ZrNb2H6 [Immm] was studied in ML-DFT-r2SCAN, where its formation enthalpy equals -0.36 eV/atom.